# Learned estimates of DFT results for real and hypothetical materials

When K2RuF6 (C2/m) is calculated with ML-r2SCAN meta-GGA, the ΔE_f with SOC is -2.59 eV atom⁻¹.

We ran ML-r2SCAN+rVV10 with HSE06 band edges on RbLaO2 (0001) on TlInS2 (0001) and found that its conduction band offset E_c(film) − E_c(substrate) is 3.12 eV.

We ran ML-r2SCAN meta-GGA on CuLa3S7Si (P6_3, #173) and found that its valence-band density-of-states effective mass is 3.52 m₀.

We ran ML-r2SCAN meta-GGA on Ag4F5Rb (I4/m, #87) and found that its r2SCAN gap without SOC is 0.70 eV.

When C15H14O4 (P-1, #2) is calculated with ML-r2SCAN+rVV10, the binding energy per atom relative to free atoms (SOC included) is 5.06 eV atom⁻¹.

When SiTi3 (Pm-3n, #223) is calculated with ML-r2SCAN meta-GGA, the zero-point energy (ZPE) is 39.9 meV atom⁻¹.

We ran ML-r2SCAN+rVV10 with HSE06 band edges on Sb replacing O (Sb_O) in Ba2OTe (P4/nmm, #129) (remark: further charges may be stable) and found that its E_c − ε(0/−) is 0.79 eV.

We ran ML-r2SCAN meta-GGA on ZnCu2Si2 (I4/mmm) and found that its unscreened Drude ħω_p is 6.67 eV.

We ran ML-r2SCAN+rVV10 on Ca2Pb3S8 (C2/m, #12) (at 300 K) and found that its heat-capacity-weighted anharmonic linewidth (% of frequency) is 3.02.

When Ge4K3Li12O16Rb (I4/m, #87) is calculated with ML-r2SCAN meta-GGA, the reflectivity below the band gap is 0.0634.

When melilite-type Ca2O7Si2Zn is calculated with ML-r2SCAN meta-GGA, the square of the largest thickness-shear coupling factor k is 0.6 %.

We ran ML-r2SCAN+rVV10 on Yb2Ti12Bi3Te7Rh6 (R3) and found that its small-sphere absorption in water over the 700–1350 nm range is 3.45 μm²/μm³.

When Zn2MoO5 (C2/c) is calculated with ML-r2SCAN and HSE06, the RI is 2.11.

We ran ML-r2SCAN meta-GGA on BaO9Sn3Sr2 (P6_3mc, #186) and found that its m_e* along c is 0.34 m₀.

When thorium tritelluride (P2_1/m, #11) is calculated with ML-r2SCAN+rVV10 and r2SCAN, the I_IR of the strongest band is 188 km/mol.

We ran ML-r2SCAN meta-GGA on Zn2Ge2As3P (C2) and found that its wavenumber ν̃ of the most intense IR line is 336 cm⁻¹.

When KSc3Se5 (C2/m, #12) is calculated with ML-r2SCAN+rVV10, the net spin moment is 0.000 μ_B/atom.

When the (100) surface of RbBa2Ta3O10 (P4/mmm) (from the bulk band edges) is calculated with ML-HSE06 hybrid DFT, the CBM depth below vacuum is 2.29 eV.

We ran ML-r2SCAN+rVV10 on Rb2TaCl4F2 (C2/m) and found that its ΔE_f with SOC is -2.48 eV atom⁻¹.

We ran ML-SCAN on Ca2Te3Zn (Cc, #9) and found that its net spin moment is 0.000 μ_B/atom.

We ran ML-HSE06 + SOC on In0.5Ga0.5As/In0.8125Al0.1875P on In0.625Al0.375As(001) and found that its estimated band gap E_g of the first layer is 0.57 eV.

When K2TaBr4F2 (C2/m) is calculated with ML-r2SCAN+rVV10 shifted to the HSE06 gap, the birefringence Δn at long wavelengths is 0.126.

When F6OPb4 (P2_12_12_1, #19) is calculated with ML-r2SCAN meta-GGA, the crystal binding energy relative to isolated atoms is 3.97 eV atom⁻¹.

We ran ML-r2SCAN meta-GGA on SSeSn3Tl2 (R3m, #160) and found that its mass per unit volume is 7.12 g/cc.